Estimates for ideal, clean interfaces

{"formula": "tetragonal MoO₂(001) deposited on CrB(111)", "xc": "estimated r²SCAN+rVV10", "work per unit area to separate the interface into two free surfaces [J m-2]": 2.3}
{"formula": "CsBr(110) deposited on LuN(100)", "xc": "estimated r²SCAN+rVV10", "work per unit area to separate the interface into two free surfaces [J m-2]": 0.4}
{"formula": "Be(101̄0) deposited on NiTe₂(0001)", "xc": "estimated r²SCAN+rVV10", "work per unit area to separate the interface into two free surfaces [J m-2]": 1}
{"formula": "CaF₂(111) deposited on Li₂S(111)", "xc": "estimated r²SCAN+rVV10", "work per unit area to separate the interface into two free surfaces [J m-2]": 1}
{"formula": "Ti(101̄0) deposited on Ti₂GaN(101̄0)", "xc": "estimated r²SCAN+rVV10", "work per unit area to separate the interface into two free surfaces [J m-2]": 3.2}
{"formula": "BaO(100) deposited on LiC(101)", "xc": "estimated r²SCAN+rVV10", "work per unit area to separate the interface into two free surfaces [J m-2]": 0.8}
{"formula": "Pnnm Pd2B(010) on P63/mmc Cr2AlC(10-10)", "xc": "estimated r²SCAN+rVV10", "work per unit area to separate the interface into two free surfaces [J m-2]": 2.4}
{"formula": "Cu₃Al(100) deposited on Na₃Sb(101̄0)", "xc": "estimated r²SCAN+rVV10", "remark": "this method failed a lab check: work of separation", "work per unit area to separate the interface into two free surfaces [J m-2]": 0.8}
{"formula": "CuInSe₂(110) deposited on La₂O₂Se(0001)", "xc": "estimated r²SCAN+rVV10", "work per unit area to separate the interface into two free surfaces [J m-2]": 0.6}
{"formula": "Y₅Ge₃(101̄0) deposited on BaPbO₃(100)", "xc": "estimated r²SCAN+rVV10", "remark": "this method failed a lab check: work of separation", "work per unit area to separate the interface into two free surfaces [J m-2]": 5.8}
{"formula": "Mo(110) deposited on NbP(001)", "xc": "estimated r²SCAN+rVV10", "work per unit area to separate the interface into two free surfaces [J m-2]": 4.7}
{"formula": "CoSi(001)/Pt(111) interface", "xc": "estimated r²SCAN+rVV10", "remark": "this method has passed no lab check, and failed one on pairs that react", "reversible work per unit area to separate the interface into two free surfaces [J m-2]": 3.8}
{"formula": "Ni₃S₂(101̄1) deposited on BaB₂Se₆(001)", "xc": "estimated r²SCAN+rVV10", "remark": "this method failed a lab check: work of separation", "work per unit area to separate the interface into two free surfaces [J m-2]": 0.4}
{"formula": "MoC(112̄0) deposited on TaRu(101)", "xc": "estimated r²SCAN+rVV10", "work per unit area to separate the interface into two free surfaces [J m-2]": 4.6}
{"formula": "P2/c YTaO4(001) on P63/mmc K3P(10-10)", "xc": "estimated r²SCAN+rVV10", "work per unit area to separate the interface into two free surfaces [J m-2]": 0.7}
{"formula": "Mo₂N(101)/Ce(111) interface", "xc": "estimated r²SCAN+rVV10", "remark": "this method has passed no lab check, and failed one on pairs that react", "reversible work per unit area to separate the interface into two free surfaces [J m-2]": 3.7}
{"formula": "P-6m2 ZrTe(11-20) on Fm-3m Pt(100)", "xc": "estimated r²SCAN+rVV10", "work per unit area to separate the interface into two free surfaces [J m-2]": 3.6}
{"formula": "Nb₃S₄(112̄0) deposited on ZrGe(010)", "xc": "estimated r²SCAN+rVV10", "work per unit area to separate the interface into two free surfaces [J m-2]": 1.5}
{"formula": "SrHg(111) deposited on Hf(101̄1)", "xc": "estimated r²SCAN+rVV10", "work per unit area to separate the interface into two free surfaces [J m-2]": 2.1}
{"formula": "P4/mmm TiAlN2(001) [rock salt (100)] on Pa-3 MgSe2(100)", "xc": "estimated r²SCAN+rVV10", "remark": "this method failed a lab check: work of separation", "work per unit area to separate the interface into two free surfaces [J m-2]": 1.4}
{"formula": "Fm-3m SnTe(111) on P-3m1 La2O3(01-11)", "xc": "estimated r²SCAN+rVV10", "work per unit area to separate the interface into two free surfaces [J m-2]": 0.5}
{"formula": "Hf(101̄1) deposited on β-Co(111)", "xc": "estimated r²SCAN+rVV10", "work per unit area to separate the interface into two free surfaces [J m-2]": 4.4}
{"formula": "P42/mnm MoO2(001) on Pnma LaBO3(101)", "xc": "estimated r²SCAN+rVV10", "remark": "this method failed a lab check: work of separation", "work per unit area to separate the interface into two free surfaces [J m-2]": 1.5}
{"formula": "monoclinic Al₂O₃(100) deposited on LiH(100)", "xc": "estimated r²SCAN+rVV10", "work per unit area to separate the interface into two free surfaces [J m-2]": 1.3}